Surrogate-model predictions

{"formula": "2H-tungsten disulfide", "case": "complex formed by a Ti substitutional on W and a Mg substitutional on W", "xc": "ML-estimated DFT-HSE06", "remark": "shallow levels aren't counted", "E(-/0) - E_VBM [eV]": 0.06}
{"formula": "c-boron nitride", "case": "complex formed by the F interstitial and a vacancy on the B sublattice", "xc": "ML-predicted DFT-HSE06", "remark": "shallow levels aren't counted", "E(4-/3-) - E_VBM [eV]": 4.74}
{"formula": "beta-silicon carbide", "case": "complex formed by a vacancy on the C sublattice and a Ge substitutional on Si", "xc": "ML-predicted DFT-HSE06", "remark": "shallow levels aren't counted", "E(0/+) - E_VBM [eV]": 1.85}
{"formula": "hexagonal La2O3", "sg": "P-3m1", "case": "Cl on O's site next to Cu on La's site", "xc": "surrogate DFT-HSE06", "remark": "shallow levels aren't counted", "E(-/0) - E_VBM [eV]": 1.76}
{"formula": "monoclinic zirconia", "sg": "P21/c, no. 14", "case": "complex formed by a W substitutional on Zr and a Ca substitutional on Zr", "xc": "surrogate DFT-HSE06", "remark": "shallow levels aren't counted", "E(-/0) - E_VBM [eV]": 3.4}
{"formula": "gallium nitride", "case": "complex formed by interstitial N and a Te substitutional on N", "xc": "ML-predicted DFT-HSE06", "remark": "shallow levels aren't counted", "E(+/2+) - E_VBM [eV]": 1.2}
{"formula": "wurtzite beryllium oxide", "sg": "P63mc, no. 186", "case": "complex formed by the Co interstitial and a Zn substitutional on Be", "xc": "surrogate DFT-HSE06", "remark": "shallow levels aren't counted", "E(+/2+) - E_VBM [eV]": 3.6}
{"formula": "rhombohedral perovskite lanthanum aluminate", "case": "complex formed by a vacancy on the O sublattice and an In substitutional on La", "xc": "surrogate DFT-HSE06", "remark": "shallow levels aren't counted", "E(+/2+) - E_VBM [eV]": 3.61}
{"formula": "C", "sg": "Fd-3m", "case": "Be on C's site next to Sr on C's site", "xc": "surrogate DFT-HSE06", "remark": "shallow levels aren't counted", "E(2-/-) - E_VBM [eV]": 3.67}
{"formula": "C-type scandium oxide", "case": "complex formed by the Cu interstitial and a S substitutional on O", "xc": "ML-predicted DFT-HSE06", "remark": "shallow levels aren't counted", "E(4+/6+) - E_VBM [eV]": 0.84}
{"formula": "2H-WSe2", "sg": "P63/mmc", "case": "O on Se's site next to Zr on W's site", "xc": "surrogate DFT-HSE06", "remark": "shallow levels aren't counted", "E(2-/-) - E_VBM [eV]": 0.62}
{"formula": "zinc-blende SiGe", "sg": "F-43m", "case": "Ni on Ge's site next to a vacancy of Si, an ordered alloy", "xc": "ML-estimated DFT-HSE06", "remark": "shallow levels aren't counted", "E(2-/-) - E_VBM [eV]": 0.62}
{"formula": "2H-molybdenum disulfide", "sg": "P63/mmc, no. 194", "case": "complex formed by an O substitutional on S and a Mg substitutional on Mo", "xc": "estimated DFT-HSE06", "remark": "shallow levels aren't counted", "E(-/0) - E_VBM [eV]": 0.36}
{"formula": "HZO", "sg": "Pc, no. 7", "case": "complex formed by a Sc substitutional on Hf and an In substitutional on Hf, chemically ordered alloy", "xc": "ML-DFT-HSE06", "remark": "shallow levels aren't counted", "E(0/+) - E_VBM [eV]": 0.51}
{"formula": "zinc-blende InP", "sg": "F-43m", "case": "Y on In's site next to interstitial F", "xc": "surrogate DFT-HSE06", "remark": "shallow levels aren't counted", "E(-/+) - E_VBM [eV]": 0.31}
{"formula": "IGZO", "sg": "P2/m, no. 10", "case": "complex formed by a vacancy on the Ga sublattice and an Ag substitutional on Zn, chemically ordered alloy", "xc": "ML-DFT-HSE06", "remark": "shallow levels aren't counted", "E(+/2+) - E_VBM [eV]": 0.12}